Formula; Space group; Theory; Rigidity modulus [GPa]
Rh2PdIr2Sn4Ta; P4/mmm, #123; ML-r2SCAN+rVV10; 52